CoRu4 (R-3m, No. 166) | ML-r2SCAN meta-GGA | compression modulus: 293 GPa
Bi3Ni/a-HfO2 interface, interfacial oxygen 4.5 nm⁻² | ML-r2SCAN meta-GGA (remark: a learned potential made the glass) | ideal work of separation with unrelaxed surfaces: 1.90 J/m2
(012)-oriented Os2NiLa14S4O24 surface (P-1, No. 2), from the bulk band edges | ML-HSE06 hybrid DFT | E_vac − E_VBM: 4.39 eV
Cu host with Ga solute at T = 750 K | ML-r2SCAN meta-GGA | grain-boundary segregation free energy ΔG_seg: -0.22 eV
ZrSiSe/monolayer PtTe2 contact | ML-r²SCAN+rVV10 with HSE06 band edges (remark: this method failed a lab check) | n-type Schottky barrier height: 0.92 eV
YPt3–AlN(10-10) interface | ML-r2SCAN meta-GGA | interfacial energy γ: 1.64 J/m2
Cs2SbH (Pnma) | ML-r2SCAN meta-GGA | predicted band-gap energy: 1.49 eV
CuBaPS4 (I-4, No. 82) | ML-r²SCAN and r²SCAN+rVV10 | ε∞: 5.21
ZrS3(001) [P21/m]/IrO2(101) [P42/mnm] interface | ML-r²SCAN+rVV10 (remark: this method failed a lab check) | work of separation: 0.63 J/m2
YS–ZnTe(110) interface | ML-r²SCAN with HSE06 band edges (remark: this method failed a lab check) | n-type Schottky barrier height: 1.07 eV
Pd2Al3 (P-3m1) | ML-r2SCAN meta-GGA | shear modulus G: 73 GPa
HfS2 (P63/mmc, No. 194), H interstitial | ML-r²SCAN+rVV10 with HSE06 band edges (remark: further charges may be stable) | (+/0) defect level above the top of the valence band: 1.81 eV
Sr2TbDy3Ti2O12 (C2/m) | ML-r²SCAN+rVV10 (remark: 4f levels left out) | predicted band-gap energy: 3.12 eV
amorphous Sc69Si31 oxynitride with 26% N | ML-r2SCAN meta-GGA (remark: a learned potential made the glass) | formation energy: -2.86 eV/atom
Nb2SnO6 (C2/c, No. 15), F replacing O, in the growth that favours it most | ML-r²SCAN with HSE06 band edges (remark: further charges may be stable) | defect formation energy with EF halfway between the VBM and CBM: 0.06 eV
ordered Mg0.25Hg0.75Se (P-43m, No. 215), Li replacing Hg, in the growth that favours it most | ML-r²SCAN+rVV10 with HSE06 band edges (remark: further charges may be stable) | defect formation energy with EF halfway between the VBM and CBM: 0.43 eV
Zr3O(0001) [R-3c]/LaOCl(001) [P4/nmm] contact | ML-r²SCAN+rVV10 with HSE06 band edges (remark: this method failed a lab check) | n-type Schottky barrier height: 1.17 eV
(111)-oriented Zn7Co4Hf3Si surface (Fm-3m, No. 225) | ML-r2SCAN meta-GGA | surface energy: 1.82 J/m2
In2AuPd9 (P4/mmm, No. 123) | ML-r2SCAN meta-GGA | formation enthalpy: -0.33 eV/atom
GaPt5Mg (P4/mmm, No. 123) | ML-r2SCAN meta-GGA | plasma energy: 5.53 eV
ordered In3PSe1.5S1.5 (P42/m, No. 84) | ML-r²SCAN+rVV10 | conduction-band effective mass: 0.195 mₑ
Ta2Ca4O9 (P21/c, No. 14), Mg replacing Ta | ML-DD-RSH-CAM (remark: further charges may be stable) | (0/-) defect level above the top of the valence band: 2.48 eV
TaCu3Te4 (I-42m, No. 121), Cu interstitial | ML-HSE06 hybrid DFT (remark: further charges may be stable) | (+/0) defect level above the top of the valence band: 1.09 eV
non-crystalline (SiO2)0.611(MgO)0.218(TiO2)0.135(Ta2O5)0.036 | ML-r2SCAN meta-GGA (remark: a learned potential made the glass) | predicted band gap including tail states: 3.22 eV